Learned estimates of DFT results for materials that may not exist (not first-principles results)

Within ML-r2SCAN with hybrid band edges, the interface between a-B$_2$Hf$_2$O$_7$ and SiGe (remark: a learned potential made the glass; this method failed a lab check) is found to have an electron injection barrier of 2.5 eV.